At the ML-r2SCAN+rVV10 level, melt-quenched amorphous Nb2O5-ZrO2 (molar ratio 47.1:52.9) (remark: a learned potential made the glass) shows an elastic modulus of 90 GPa. At the ML-DFT (r2SCAN) level, the amorphous Al2O3–BaW3 interface, interfacial oxygen 2 nm⁻² (remark: a learned potential made the glass; this method failed a lab check) shows an effective workfunction Φ_eff of 3.21 eV. At the ML-DFT (r2SCAN) level, Be1 Se1 [No. 186] shows an effective mass of a hole (m*_h) of 0.68 mₑ. According to ML-r2SCAN+rVV10 with HSE06 band edges, the point defect F_Cl in Cl3 I1 Mg2 [No. 166] (in the growth limit that most favours this defect) (remark: further charges may be stable) has a defect formation energy with E_F halfway between the VBM and CBM of 1.05 eV. At the ML-DFT (r2SCAN) level, Be2Fe deposited on β-Ga2O3(100) shows an interface energy per unit area of -1.77 J/m2. According to ML-DFT (r2SCAN), the amorphous ZrO2–InIr interface (remark: a learned potential made the glass; this method failed a lab check) has an effective workfunction Φ_eff of 4.08 eV. At the ML-DFT (r2SCAN) level, Fe2 Ho3 Ni7 (01-15) [No. 166] shows a surface energy per unit area of 1.89 J/m2. According to ML-DD-RSH-CAM, the point defect Ta_Sr in O1 Sb2 Sr4 [No. 139] (remark: further charges may be stable) has an acceptor ionization energy (0/-) of 2.06 eV. According to ML-r2SCAN+rVV10, P4/nmm TaMoN(001) on F-43m GaN(100) (remark: this method failed a lab check) has an ideal work of separation (W_sep) of 3.30 J/m2. According to ML-DFT (r2SCAN), Am1 Br1 Mo1 O4 [No. 2] has an effective mass of a hole (m*_h) of 5.1 mₑ. At the ML-DFT (r2SCAN) level, melt-quenched amorphous In64N36 (remark: a learned potential made the glass) shows a gravimetric density of 6.78 g/cm3. According to ML-DFT (r2SCAN), the amorphous HfSiO4–Ag3Hf interface (remark: a learned potential made the glass) has an unrelaxed W_sep of 0.72 J/m2. At the ML-DFT (r2SCAN) level, Ag2 Te8 V5 Zr1 [No. 2] shows an effective mass of a hole (m*_h) of 2.18 mₑ. At the ML-r2SCAN with hybrid band edges level, MoTe2 monolayer with an amorphous Al0.5Zr0.5O1.27N0.32 overlayer (remark: a learned potential made the glass; this method failed a lab check) shows a conduction band offset (Al0.5Zr0.5O1.27N0.32 relative to MoTe2) of 1.27 eV. At the ML-DFT (r2SCAN) level, amorphous Hf55Ta25Zn20 oxide (remark: a learned potential made the glass) shows a static dielectric constant of 18.9. At the ML-DFT (r2SCAN) level, Ge6 Ir7 Mg4 (211) [No. 229] shows a r2SCAN-calculated sulfur adsorption energy ΔE_S of -2.00 eV. According to ML-r2SCAN+rVV10 with HSE06 band edges, the point defect N_S in Ag4 S4 Si1 [No. 5] (remark: further charges may be stable) has an acceptor ionization energy (0/-) of 0.34 eV. At the ML-hybrid DFT (HSE06) level, N on O's site in SO2 [Pbca] (remark: further charges may be stable) shows an acceptor ionization energy (0/-) of 1.79 eV. At the ML-DD-RSH-CAM level, the point defect Ga_Sb in F6 K1 Sb1 [No. 166] (remark: further charges may be stable) shows a (+/0) defect level above the top of the valence band of 3.70 eV. At the ML-DFT (r2SCAN) level, Lu4Sn3O12 [P-1] shows an electron effective mass of 0.40 mₑ. According to ML-DFT (r2SCAN), K2 Se7 Zr2 (11-1) [No. 15] has a surface energy per unit area of 0.21 J/m2. According to ML-HSE06 + spin-orbit coupling, In0.875Al0.125As/Hg0.625Cd0.375Se on GaSb(001) (remark: this method failed a lab check) has a conduction band offset E_c(Hg0.625Cd0.375Se) − E_c(In0.875Al0.125As) of -0.47 eV. According to ML-r2SCAN+rVV10, amorphous Ge65Bi23Al12 oxide (remark: a learned potential made the glass) has an elastic modulus of 53 GPa. According to ML-r2SCAN+rVV10 with HSE06 band edges, Cu2CdSiS4(010) (Pmn21) covered by Nb3Se4(10-10) (P63/m) (remark: this method failed a lab check) has a Schottky barrier height for electrons of 0.88 eV.